{"compound": "Al₂In₄Ni₃Po₄Se₈", "space_group": "P1̄", "method": "ML-r²SCAN+rVV10", "elastic tensor component C13 [GPa]": 23}
{"compound": "NiCSe₃", "space_group": "R3̄", "method": "ML-r²SCAN+rVV10", "elastic tensor component C13 [GPa]": 14}
{"compound": "CdLaRhSnO₆", "space_group": "P6₃/mmc", "method": "ML-r²SCAN+U", "elastic tensor component C13 [GPa]": 116}
{"compound": "LaMg₆As₉Ru₃", "space_group": "P2", "method": "ML-r2SCAN", "elastic tensor component C13 [GPa]": 55}